Machine-learning estimates.

hexagonal Ti2Al3C4 (0001) (#194) was studied in ML-DFT (r2SCAN), where its OH adsorption energy (r2SCAN) equals -2.1 eV.